Surrogate-model predictions

| compound | symmetry | case | functional | migration barrier [eV] |
|---|---|---|---|---|
| SiC | P63mc | Mo migration by the interstitial mechanism, 4H, charge +2 | ML-estimated r2SCAN | 3.05 |